{"compound": "magnesium selenide–In0.875Ga0.125As0.1875P0.8125 heterointerface, coherently strained to (001)-oriented InP", "method": "ML-HSE06+SOC", "remark": "this method failed a lab check", "conduction band lineup (In0.875Ga0.125As0.1875P0.8125 measured from MgSe) [eV]": -0.9}
{"compound": "Cs2TaTeBr5", "space_group": "I4mm", "method": "ML-r2SCAN+rVV10", "hole effective mass m_h* [m_e]": 1.3}
{"compound": "LiGeF3", "space_group": "P1, #1", "method": "ML-r2SCAN+rVV10", "elastic shear modulus [GPa]": 11}
{"compound": "Sc3FeC4 contact to indium phosphide (001)", "method": "ML-r2SCAN with HSE06 band edges", "remark": "this method failed a lab check", "n-type barrier height [eV]": 0.1}